Surrogate-model predictions

surrogate HSE06 predicts that interstitial N diffusion in YF3 (Pnma) (orthorhombic, charge +3) has a migration enthalpy of 1.21 eV.
surrogate HSE06 predicts that the O interstitial and the Li-on-Hf substitution on neighbouring sites in monoclinic HfO2 (remark: shallow levels aren't counted) has a -1/-3 level, VBM-referenced of 2.12 eV.
ML-estimated HSE06 predicts that a single W atom replacing In immediately neighbouring the Na interstitial in bixbyite In2O3 (remark: shallow levels aren't counted) has a position of the +4/+3 level above the VBM of 2.23 eV.
ML-estimated r2SCAN predicts that Ni atom at an interstitial site in the +2 charge state in tetragonal ZrO2 has a hopping barrier for long-range diffusion of 2.4 eV.
estimated HSE06 predicts that C-site In with an adjacent C vacancy carrying total charge +3 in 3C-SiC has a migration energy of 6.34 eV.
ML-estimated HSE06 gives O on the Te sublattice with interstitial Na as its nearest neighbour in ZnTe (F-43m) (remark: shallow levels aren't counted) a E(+1/-1) − E_VBM of 2.18 eV.
ML-HSE06 predicts that the Ca-on-Si substitution with the Zr_Si substitutional defect as its nearest neighbour in α-quartz SiO2 (P3221) (remark: shallow levels aren't counted) has a ε(0/-1) − E_V of 3.08 eV.
surrogate HSE06 predicts that titanium in place of one magnesium atom paired with a magnesium interstitial in periclase (MgO) (remark: shallow levels aren't counted) has a +1/0 thermodynamic level (from VBM) of 5.88 eV.
ML-HSE06 predicts that the nearest-neighbour configuration of a single H interstitial and substitutional Na on the Ga site in beta-Ga2O3 (C2/m) has a E_B (neutral) of 4.17 eV.
ML-r2SCAN predicts that vacancy-mediated boron diffusion in TaN (P-6m2) (WC-type, on N's site, paired with a vacancy of N) has an activation energy for migration of 4.49 eV.
ML-estimated HSE06 predicts that Sb at a Sr site beside a Cu atom occupying a Ti site in tetragonal SrTiO3 (I4/mcm) (remark: shallow levels aren't counted) has a transition level above valence band (-2/-4) of 3.35 eV.
surrogate HSE06 gives the interstitial Ag atom in the +2 charge state in HfSiO4 (I41/amd) (zircon-type) an energy barrier for diffusion (excluding formation) of 0.31 eV.
ML-HSE06 gives a complex of substitutional magnesium on the boron sublattice and a cobalt atom at an interstitial site in hexagonal BN a binding energy (positive if they attract) (Mg_B(0) + Co_i(+1) → Mg_B–Co_i(+1)) of 2.7 eV.
estimated HSE06 gives indium on the aluminum site next to the oxygen vacancy in rhombohedral LaAlO3 a complex binding energy with E_F at mid-gap of 0.19 eV.
ML-HSE06 gives C replacing a Ga atom next to a Zn_Ga substitution in zinc-blende GaAs (F-43m) a charge-conserving binding energy for C_Ga(+1) + Zn_Ga(-1) → C_Ga–Zn_Ga(0) of 0.41 eV.
surrogate HSE06 predicts that interstitial Fe next to interstitial H in In0.5Ga0.5As, with In and Ga in alternate (001) planes (the real alloy is mostly random) has a binding energy evaluated at the valence band's top of -0.15 eV.
estimated HSE06 gives interstitial C next to interstitial Cu in zinc-blende ZnS a binding energy for E_F pinned at the valence band's top of -0.92 eV.
ML-predicted r2SCAN gives interstitial Co diffusion in CaF2 (Fm-3m) (fluorite-type, charge +3) a migration barrier of 2.48 eV.
surrogate HSE06 predicts that an interstitial Mn atom in the first coordination shell of Bi at a site normally held by Ge in diamond-cubic Ge (Fd-3m) (remark: shallow levels aren't counted) has a +1/0 thermodynamic level (from VBM) of 0.64 eV.
surrogate HSE06 gives Be on Hf's site next to Mg on Hf's site in Hf0.5Zr0.5O2 in hafnia's polar orthorhombic form, with Hf and Zr in alternate (001) planes a complex binding energy, Be_Hf(-2) + Mg_Hf(-2) → Be_Hf–Mg_Hf(-4) of -0.34 eV.
estimated HSE06 gives F occupying one O site as a nearest neighbour of the Li_i defect in alpha-Al2O3 (R-3c) an energy gain upon F_O(+1) + Li_i(+1) → F_O–Li_i(+2) of -0.42 eV.
surrogate HSE06 predicts that Ta on the Mo site next to substitutional Te on the S sublattice in 2H-MoS2 has a binding energy of the complex formed via Ta_Mo(-1) + Te_S(0) → Ta_Mo–Te_S(-1) of -0.02 eV.
ML-predicted HSE06 gives the C_As-F_As complex in cubic BAs (F-43m) (remark: shallow levels aren't counted) a ε(0/-1) referenced to the valence band edge of 1.25 eV.
estimated HSE06 gives Sn replacing a Si atom paired with substitutional Zn on the Si sublattice in β-Si3N4 a binding energy (attraction positive) for Sn_Si(-2) + Zn_Si(-2) → Sn_Si–Zn_Si(-4) of -1.47 eV.